Surrogate-model predictions

According to ML-estimated r²SCAN+rVV10, hexagonal YCo5(0001)/orthorhombic CsCuO(110) (remark: this method failed a lab check: work of separation) has a work of separation of 0.53 J/m².

At the ML-estimated r²SCAN+rVV10 level, Au(001) on Nb2O5(111) (B-type pentoxide structure) (remark: this method failed a lab check: a work of adhesion's change between two substrates) shows a work of separation of 0.57 J/m².

At the ML-estimated r²SCAN+rVV10 level, cubic SrTl(111)/cubic SiGe(110) (remark: this method failed a lab check: work of separation) shows a work of separation of 1.73 J/m².

According to ML-estimated r²SCAN+rVV10, orthorhombic CaAg(111)/cubic holmium monotelluride (100) has a work of separation of 1.08 J/m².

At the ML-estimated r²SCAN+rVV10 level, R-3c Ni3C(10-14) on Im-3m W(100) shows a work of separation of 5.65 J/m².

At the ML-estimated r²SCAN+rVV10 level, R-3m B13C2(01-12) on Im-3m Ta(110) shows a work of separation of 5.08 J/m².

At the ML-estimated r²SCAN+rVV10 level, Fm-3m ThN(111) on P-3m1 ZrTe2(0001) shows a work of separation of 1.5 J/m².

According to ML-estimated r²SCAN+rVV10, tetragonal trinickel phosphide (100)/cubic cobalt monosilicide (110) has a work of separation of 3.42 J/m².